Output of a DFT surrogate for real and hypothetical materials (not calculations)

Q: What does ML-HSE06 + spin-orbit coupling give for Hg0.0625Cd0.9375S/InAs0.3125P0.6875 on InP(001) (remark: this method failed a lab check)?
A: The conduction band discontinuity ΔEc (positive if higher in the second layer) is 0.11 eV.

Task: estimate the ML-HSE06 + spin-orbit coupling result for the junction between GaSb and Al0.625Ga0.375As0.6875Sb0.3125 (substrate: InP(001)) (remark: this method failed a lab check).
Answer: conduction band discontinuity ΔEc (positive if higher in the second layer) 0.00 eV

Q: What does ML-HSE06 + spin-orbit coupling give for the junction between Si and Si0.0625Ge0.84375Sn0.09375 (substrate: GaAs(001)) (remark: this method failed a lab check)?
A: The conduction band discontinuity ΔEc (positive if higher in the second layer) is 0.67 eV.

Q: What does ML-HSE06 + spin-orbit coupling give for the junction between In0.8125Ga0.1875As0.875Sb0.125 and GaSb (substrate: InP(001)) (remark: this method failed a lab check)?
A: The conduction band discontinuity ΔEc (positive if higher in the second layer) is 0.99 eV.

Task: estimate the ML-HSE06 + spin-orbit coupling result for the junction between In0.9375Ga0.0625As0.5P0.5 and In0.25Al0.75As0.5Sb0.5 (substrate: InP(001)) (remark: this method failed a lab check).
Answer: conduction band discontinuity ΔEc (positive if higher in the second layer) 0.93 eV

Task: estimate the ML-HSE06 + spin-orbit coupling result for Al0.4375Ga0.5625Sb/GaSb on InP(001) (remark: this method failed a lab check).
Answer: conduction band discontinuity ΔEc (positive if higher in the second layer) -0.01 eV

Task: estimate the ML-HSE06 + spin-orbit coupling result for the junction between Al0.6875In0.3125N and Al0.625In0.375N (substrate: GaN(0001)) (remark: this method failed a lab check).
Answer: conduction band discontinuity ΔEc (positive if higher in the second layer) -0.18 eV

Task: estimate the ML-HSE06 + spin-orbit coupling result for the junction between Ga0.4375Al0.5625As and Ge0.65625Si0.34375 (substrate: Si(001)) (remark: this method failed a lab check).
Answer: conduction band discontinuity ΔEc (positive if higher in the second layer) -0.10 eV

Task: estimate the ML-HSE06 + spin-orbit coupling result for ZnSe/In0.125Al0.375Ga0.5As0.4375P0.5625 on GaAs0.8125P0.1875(001) (remark: this method failed a lab check).
Answer: conduction band discontinuity ΔEc (positive if higher in the second layer) 0.20 eV

Q: What does ML-HSE06 + spin-orbit coupling give for the junction between Al0.4375Ga0.5625As0.5625P0.4375 and Ga0.375In0.625P (substrate: GaAs(001)) (remark: this method failed a lab check)?
A: The conduction band discontinuity ΔEc (positive if higher in the second layer) is -0.17 eV.

Task: estimate the ML-HSE06 + spin-orbit coupling result for the junction between Ga0.75In0.25Sb and In0.1875Al0.6875Ga0.125As (substrate: InAs(001)) (remark: this method failed a lab check).
Answer: conduction band discontinuity ΔEc (positive if higher in the second layer) 0.00 eV

Q: What does ML-HSE06 + spin-orbit coupling give for the junction between Ga0.75In0.25N and Ga0.8125Al0.1875N (substrate: GaN(0001)) (remark: this method failed a lab check)?
A: The conduction band discontinuity ΔEc (positive if higher in the second layer) is 0.89 eV.

Q: What does ML-HSE06 + spin-orbit coupling give for GaAs/In0.1875Ga0.8125As0.5Sb0.5 on GaAs(001) (remark: this method failed a lab check)?
A: The conduction band discontinuity ΔEc (positive if higher in the second layer) is 0.06 eV.

Q: What does ML-HSE06 + spin-orbit coupling give for In0.375Al0.4375Ga0.1875As/InP0.6875Sb0.3125 on GaSb(110) (remark: this method failed a lab check)?
A: The conduction band discontinuity ΔEc (positive if higher in the second layer) is 0.06 eV.

Task: estimate the ML-HSE06 + spin-orbit coupling result for the junction between CdTe and Cd0.75Hg0.25Te (substrate: CdTe(001)) (remark: this method failed a lab check).
Answer: conduction band discontinuity ΔEc (positive if higher in the second layer) -0.34 eV

Q: What does ML-HSE06 + spin-orbit coupling give for the junction between Ge and Ge0.125Si0.875 (substrate: GaAs(001)) (remark: this method failed a lab check)?
A: The conduction band discontinuity ΔEc (positive if higher in the second layer) is -0.61 eV.

Task: estimate the ML-HSE06 + spin-orbit coupling result for the junction between Ge0.78125Si0.21875 and Al0.75In0.25As (substrate: Ge(110)) (remark: this method failed a lab check).
Answer: conduction band discontinuity ΔEc (positive if higher in the second layer) 0.06 eV

Task: estimate the ML-HSE06 + spin-orbit coupling result for the junction between GaSb0.3125P0.6875 and GaSb (substrate: AlAs0.8125P0.1875(110)) (remark: this method failed a lab check).
Answer: conduction band discontinuity ΔEc (positive if higher in the second layer) -0.27 eV

Task: estimate the ML-HSE06 + spin-orbit coupling result for the junction between In0.4375Al0.375Ga0.1875As and In0.125Al0.625Ga0.25Sb (substrate: InP(110)) (remark: this method failed a lab check).
Answer: conduction band discontinuity ΔEc (positive if higher in the second layer) 0.41 eV

Task: estimate the ML-HSE06 + spin-orbit coupling result for the junction between Ga0.5625Al0.4375Sb and In0.5625Al0.1875Ga0.25As (substrate: GaAs(001)) (remark: this method failed a lab check).
Answer: conduction band discontinuity ΔEc (positive if higher in the second layer) -0.30 eV

Task: estimate the ML-HSE06 + spin-orbit coupling result for Ge/Al0.9375Ga0.0625As on Si0.75Ge0.25(001) (remark: this method failed a lab check).
Answer: conduction band discontinuity ΔEc (positive if higher in the second layer) -0.20 eV

Q: What does ML-HSE06 + spin-orbit coupling give for the junction between ZnSe0.75S0.25 and ZnS0.6875Se0.0625Te0.25 (substrate: GaAs(001)) (remark: this method failed a lab check)?
A: The conduction band discontinuity ΔEc (positive if higher in the second layer) is 0.07 eV.

Task: estimate the ML-HSE06 + spin-orbit coupling result for the junction between AlSb and In0.3125Al0.6875As0.5625Sb0.4375 (substrate: In0.125Al0.875Sb(001)) (remark: this method failed a lab check).
Answer: conduction band discontinuity ΔEc (positive if higher in the second layer) -0.45 eV

Task: estimate the ML-HSE06 + spin-orbit coupling result for the junction between Al0.75In0.25P and Ge0.5625Si0.4375 (substrate: Ge(110)) (remark: this method failed a lab check).
Answer: conduction band discontinuity ΔEc (positive if higher in the second layer) -0.08 eV

Task: estimate the ML-HSE06 + spin-orbit coupling result for the junction between Ga0.6875In0.3125Sb and Ga0.5In0.5As (substrate: InAs0.6875P0.3125(001)) (remark: this method failed a lab check).
Answer: conduction band discontinuity ΔEc (positive if higher in the second layer) -0.72 eV

Task: estimate the ML-HSE06 + spin-orbit coupling result for the junction between GaP0.125As0.875 and Ga0.75In0.25P (substrate: AlAs0.8125P0.1875(001)) (remark: this method failed a lab check).
Answer: conduction band discontinuity ΔEc (positive if higher in the second layer) 0.18 eV

Task: estimate the ML-HSE06 + spin-orbit coupling result for the junction between Hg0.375Zn0.625S0.625Se0.375 and Ge0.34375Si0.65625 (substrate: Si(001)) (remark: this method failed a lab check).
Answer: conduction band discontinuity ΔEc (positive if higher in the second layer) 0.37 eV

Q: What does ML-HSE06 + spin-orbit coupling give for the junction between Mg0.8125Cd0.1875S and Ge (substrate: GaAs(110)) (remark: this method failed a lab check)?
A: The conduction band discontinuity ΔEc (positive if higher in the second layer) is -0.26 eV.

Task: estimate the ML-HSE06 + spin-orbit coupling result for Hg0.4375Zn0.5625Te/ZnSe0.1875Te0.8125 on ZnTe(110) (remark: this method failed a lab check).
Answer: conduction band discontinuity ΔEc (positive if higher in the second layer) 0.44 eV

Task: estimate the ML-HSE06 + spin-orbit coupling result for the junction between Zn0.4375Cd0.5Mg0.0625S0.125Te0.875 and MgSe (substrate: GaAs(001)) (remark: this method failed a lab check).
Answer: conduction band discontinuity ΔEc (positive if higher in the second layer) 0.31 eV

Q: What does ML-HSE06 + spin-orbit coupling give for the junction between In0.1875Ga0.8125As0.25P0.5625Sb0.1875 and In0.5625Al0.0625Ga0.375As (substrate: InP(001)) (remark: this method failed a lab check)?
A: The conduction band discontinuity ΔEc (positive if higher in the second layer) is -0.42 eV.

Task: estimate the ML-HSE06 + spin-orbit coupling result for GaAs0.625Sb0.375/Cd0.0625Mg0.9375Se on InP(001) (remark: this method failed a lab check).
Answer: conduction band discontinuity ΔEc (positive if higher in the second layer) 0.52 eV